Estimates, from a fitted model

# ML-estimated band gap [electron volts]; ML-estimated Debye temperature Θ_D [K]; ML-estimated static dielectric constant
LuYS3: 2.5, 280, 17
CsGe₅BiO₁₂: 3.8, 340, 12
FeHg3Se4I: 1.4, 140, 17
Al₂Zn₀.₇Hg₀.₃Se₄: 2.8, 250, 9
MgGeSb₂: 0.9, 230, 14
Sn₂YInSe₅: 1.1, 200, 42
AgCd₄Ga₅S₁₂: 2.7, 260, 9
KYSnS₄: 2.5, 220, 11
Ba1.9Sr0.1V2ZnO8: 3.4, 340, 11
InAsTeSe2: 1.0, 170, 45
Li₅GaSe₃.₉₅O₀.₀₅: 3.1, 290, 9
Li1.62Na4.38NBr3: 2.7, 270, 9
Ba₃Cr₂Cu₂Se₂O₅: 1.7, 300, 17
GaP0.66Sb0.34: 1.7, 360, 13
Gd2CrBr2O11: 3.0, 290, 10
Sr₂AsO₄: 4.3, 390, 13
LiZr2Mo3AgF26: 2.4, 230, 5.7
La₁.₉₅Y₀.₀₅CdS₄: 2.5, 250, 17
CRb6BF4N3: 4.1, 200, 7.0
LaAsS: 0.9, 320, 20
Na6Si3HgSe10: 2.5, 190, 10
KAs(PS3)2: 2.8, 210, 10
CsSiPbO₃F: 4.4, 240, 14
Pb0.93Sr0.07Te: 0.41, 170, 340